Within ML-r2SCAN, a (1 1 0)-oriented surface of tetragonal La3Ti2Si4N11 (P4bm) is found to have an ionization potential of 3.1 eV.
A (1 1 1)-oriented surface of orthorhombic Cs4Mg3F10 (Cmce) was studied in ML-r2SCAN, where its ionization potential equals 6.5 eV.
The (201) surface of Mg13Ni4VO18 (C2/m) was studied in ML-r2SCAN+U, where its ionization potential equals 2.8 eV.
Within ML-r2SCAN, a (1 1 0)-oriented surface of monoclinic CuMnGaSe3 (Cc) is found to have an ionization potential of 5.4 eV.
A (1 1 0)-oriented surface of orthorhombic Si3Se4 (Pbam) was studied in ML-r2SCAN, where its ionization potential equals 5.3 eV.
Within ML-r2SCAN, a (1 1 -2)-oriented surface of monoclinic C3H5ClCu2N4S (C2/c) is found to have an ionization potential of 4.9 eV.
Within ML-r2SCAN, a (0001)-oriented surface of trigonal Nd2CrO6 (P-3c1) (remark: 4f levels left out) is found to have an ionization potential of 6.5 eV.
Within ML-r2SCAN, the (010) surface of Na2Ge2O5 (P21/c) is found to have an ionization potential of 5.9 eV.